Estimated by a model fitted to DFT

At the estimated HSE level, the (Re_{Mg} + Vac_{Mg}) complex in magnesia (MgO) (remark: shallow levels aren't counted) shows a charge-state transition level (+2/+1) under the CBM of 6.46 eV.
According to surrogate HSE, the (Cu_{Sn} + Na_{Sn}) complex in rutile stannic oxide (space group P42/mnm) (remark: shallow levels aren't counted) has a charge-state transition level (-1/-2) under the CBM of 1.45 eV.